Calculated results with some random noise added

Calculations on substitutional Y on the Hf site and Sc occupying one Hf site on neighbouring sites in monoclinic HfO2 with approximate HSE06 yield a ε(0/-2) above the valence band maximum of 0.67 eV.
With approximate HSE06, we obtain for the nearest-neighbour pair of P occupying one C site and one Be atom in place of a host Si atom in 4H-SiC a binding energy (positive if they attract) (Be_Si(0) + P_C(+1) → Be_Si–P_C(+1)) of 1.05 eV.